ML-DFT (r2SCAN) gives the (001) surface of ThTiO₄ (#88) (from the bulk band edges) a VBM depth below vacuum of 7.26 eV.

ML-DFT (r2SCAN) predicts that SrAg2ZnCl8 (P-1) (remark: without LO-TO splitting) has a highest phonon wavenumber at q = 0 (without LO–TO splitting) of 308 cm^-1.

ML-r²SCAN+rVV10 with HSE06 band edges gives tetragonal zirconia-structured HfO₂(001) covered by Re(0001) an n-type barrier height of 2.01 eV.

ML-r²SCAN with HSE06 band edges gives the Ge(001)–WGe₂ interface (remark: this method failed a lab check) an n-type barrier height of 0.63 eV.

ML-hybrid DFT (HSE06) gives LaInMo2O8 (P-3m1) a high-frequency dielectric constant ε∞ of 3.23.

ML-DFT (r2SCAN) predicts that AgCu2VTe4 (P-42m) (at 300 K) has a lattice thermal conductivity κ_pure of isotopically pure material of 3.5 W/m·K.

ML-r²SCAN+rVV10 gives amorphous Al44Zr20Sc19La17 oxide (remark: a learned potential made the glass) an energy of formation ΔEf of -3.54 eV atom⁻¹.

ML-DFT (r2SCAN) predicts that the (100) surface of ZrAuZn (P-1) has a γ_surf of 1.48 J/m^2.

ML-r²SCAN+rVV10 gives amorphous boron-tellurium-selenium (28 at.% B, 50 at.% Te and 22 at.% Se) (remark: a learned potential made the glass) a density (d) of 4.64 g/cm^3.

ML-DFT (r2SCAN) predicts that VMoRu2 (P4/mmm) has a formation enthalpy of -0.11 eV atom⁻¹.

ML-DFT (r2SCAN) gives Ag₂CrVS₄ (#12) an electron band mass of 2.46 mₑ.

ML-r²SCAN with HSE06 band edges predicts that the Ga₂AsP(110)–Ca₂In interface (remark: this method failed a lab check) has an n-type barrier height of 0.98 eV.